# Machine-learning estimates for possibly hypothetical materials

ML-r2SCAN+rVV10 run on amorphous Ge17Sb22Te61 (remark: a learned potential made the glass) finished: volumetric mass density = 5.70 g/cm^3